1. Sr3Au on amorphous Al2O3 with 4.5 O/nm² between them: ML-r2SCAN (remark: a learned potential made the glass; this method failed a lab check) metal gate effective work function 3.3 eV
2. NaGdMn2As2O (P4/nmm, tetragonal): ML-r2SCAN E_form -1.5 eV atom⁻¹
3. junction between InGaP (50% In) and AlGaAs (87.5% Al), strained to GaAs (001): ML-HSE06+SOC (remark: this method failed a lab check) band offset CBM(second layer) − CBM(first layer) 0.0 eV
4. (111)-oriented PrPt4In surface (F-43m, cubic): ML-BEEF-vdW, on RPBE's structures adsorption energy ΔE_H calculated with the BEEF-vdW functional -0.6 eV